These calculated values have been blurred a little, so none is exact

crystal & space group & system & functional & remark & result \\
\hline
ferroelectric orthorhombic hafnia & - & Ti substituting for Hf adjacent to Sr substituting for Hf & approximate DFT-HSE06 & the host may rearrange around Sr_Hf–Ti_Hf(+2); the host may rearrange around Sr_Hf–Ti_Hf(+1) & ε(2+/+) − E$_{v}$ 0.42 eV \\
rutile stannic oxide & P4$_{2}$/mnm & tin–oxygen divacancy & approximate DFT-HSE06 & v_O–v_Sn can rearrange into a lower defect; v_Sn can rearrange into a lower defect & E$_{bind}$ (positive = bound) for Vac$_\text{O}^{+}$ + Vac$_\text{Sn}^{3-}$ -> (Vac$_\text{O}$-Vac$_\text{Sn}$)$^{2-}$ 4.99 eV \\
C & Fd-3m & N on C's site next to O on C's site & approximate DFT-HSE06 & - & ε(0/−) − E$_{v}$ 4.39 eV \\
cubic Sc2O3 & Ia-3 & Al on Sc's site next to a vacancy of Sc & approximate DFT-HSE06 & - & E$_{bind}$ (positive = bound) for neutral pair from neutral constituents 0.88 eV \\